According to ML-r2SCAN with HSE06's shift, amorphous Si89Ca11 oxynitride with 11% N (remark: a learned potential made the glass; this method failed a lab check) has an estimated E_g (Tauc) of 6.21 eV.

At the ML-r2SCAN+rVV10 level, two-layer Bi2SeTe2 (remark: this method failed a lab check) shows a separation work of 0.296 J/m2.